# Values estimated by a neural network for known or invented materials

ML-r²SCAN run on (Ho,Be)O_x-inserted amorphous SiO2/HfO2 (inserted cations: 75% Ho, 25% Be) (remark: a learned potential made the glass; this method failed a lab check; the HfO2 is largely crystalline) finished: threshold shift = -0.28 V
ML-HSE run on La2PtB [R3m] finished: predicted band gap = 0.0 eV